Values estimated by a neural network (not calculations).

a-Ti$_{0.39}$Ta$_{0.25}$Bi$_{0.23}$Zr$_{0.13}$O$_{2.01}$
functional: ML-r2SCAN+rVV10
remark: a learned potential made the glass
density (d): 6.5 g/cm³

In$_x$Ga$_{1-x}$As (x = 0.375)/Al$_x$Ga$_{1-x}$Sb (x = 0.25) grown on In$_{0.375}$Al$_{0.625}$As(110)
functional: ML-HSE06+SOC
remark: this method failed a lab check
band offset VBM(In$_{0.375}$Ga$_{0.625}$As) − VBM(Al$_{0.25}$Ga$_{0.75}$Sb): -0.8 eV

La2MgZnTe5 (Cmc21), Se on Te's site, in the growth that favours it most
functional: ML-r2SCAN+rVV10 with HSE06 band edges
remark: further charges may be stable
formation energy (E$_F$ = E$_g$/2): 0.2 eV

Zn$_x$Cd$_{1-x}$Se (x = 0.4375)/Al$_x$Ga$_{1-x}$As (x = 0.25) grown on In$_{0.375}$Al$_{0.625}$As(001)
functional: ML-HSE06+SOC
remark: this method failed a lab check
band offset VBM(Zn$_{0.4375}$Cd$_{0.5625}$Se) − VBM(Al$_{0.25}$Ga$_{0.75}$As): -0.8 eV

Tb$_3$ScS$_6$ (Ia$\bar{3}$)
functional: ML-r2SCAN meta-GGA
G-modulus: 29 GPa

Ba$_3$Sr$_4$O$_7$ (P1)
functional: ML-r2SCAN, quasi-harmonic to first order
r²SCAN orientation-averaged coefficient of linear thermal expansion at 300 K: 14 ppm/K

film of ZrPd$_3$ on InAs(001)
functional: ML-r2SCAN with HSE06 band edges
remark: this method failed a lab check
n-type Schottky barrier: -0.3 eV

Pr2Sc2TaN2 (R-3m), neutral Sc vacancy, Sc-rich
functional: ML-r2SCAN+rVV10
energy of formation: 3.0 eV

YF$_3$ (Pnma), H interstitial
functional: an ML model of the study of a defect (r2SCAN, against HSE06's band edges)
remark: further charges may be stable
defect formation enthalpy at mid-gap E$_F$ under the growth conditions most favourable to the defect: 1.8 eV

(323)-oriented GeH$_2$TeO$_6$ surface (P1)
functional: ML-RPBE
H adsorption energy (RPBE): -0.8 eV

In$_7$GaP$_8$ (F$\bar{4}$3m), In vacancy, growth conditions most conducive to defect formation
functional: ML-r2SCAN+rVV10 with HSE06 band edges
remark: further charges may be stable
formation energy (E$_F$ = E$_g$/2): 2.5 eV

C (P6$_3$/mmc), dilute Si dopant
functional: ML-r2SCAN+rVV10
solution energy E$_{sol}$ (elemental solute reference): 4.6 eV

bilayer ScOBr
functional: ML-r2SCAN+rVV10
remark: this method failed a lab check
separation work: 0.21 J m⁻²

a-Se$_{0.4}$Te$_{0.34}$Ge$_{0.16}$Sc$_{0.1}$
functional: ML-r2SCAN+D3
remark: a learned potential made the glass
formation energy per atom (ΔE$_f$): -0.2 eV/atom

trigonal MgI$_2$(0001) on a cubic K$_2$Pt(110) substrate, lattice match 2
functional: ML-r2SCAN+rVV10
remark: this method failed a lab check
interface separation energy: 0.2 J m⁻²

cubic ZrB$_{12}$(111) on an orthorhombic SrZnO$_2$(001) substrate
functional: ML-r2SCAN+rVV10 with HSE06 band edges
remark: this method failed a lab check
n-type Schottky barrier: 0.6 eV

ZrFe$_{23}$SnGeO$_{31}$ (P2$_1$)
functional: ML-r2SCAN+U
G-modulus: 52 GPa

La6AlCo2Te3Mo2 (Immm), (112) surface
functional: ML-r2SCAN meta-GGA
E$_{vac}$ − E$_F$: 3.0 eV

(110)-oriented TaTi$_7$Cu surface (I4/mcm)
functional: ML-r2SCAN meta-GGA
E$_{vac}$ − E$_F$: 3.8 eV

Mg$_4$ZnS$_5$ (I$\bar{4}$m2), S-on-Zn antisite defect
functional: ML-r2SCAN with HSE06 band edges
remark: further charges may be stable
(0/-1) thermodynamic transition level above the valence band edge: 2.3 eV

fcc V, dilute Ru dopant
functional: ML-r2SCAN meta-GGA
solution energy E$_{sol}$ (elemental solute reference): -1.2 eV

InScP$_2$ (I$\bar{4}$2d), (Sc_In + In_Sc) defect complex, charge: 0
functional: ML-r2SCAN meta-GGA
energy required to interchange two atoms on nearby lattice sites: 1.3 eV

SrCuScSe$_3$ (P2$_1$/m), Ti replacing Cu, growth conditions most conducive to defect formation
functional: ML-r2SCAN with HSE06 band edges
remark: further charges may be stable
formation energy (E$_F$ = E$_g$/2): 1.6 eV

Ga$_2$Se$_2$S (I4$_1$md), Ga vacancy
functional: ML-HSE06 hybrid DFT
remark: further charges may be stable
(0/-1) thermodynamic transition level above the valence band edge: 0.9 eV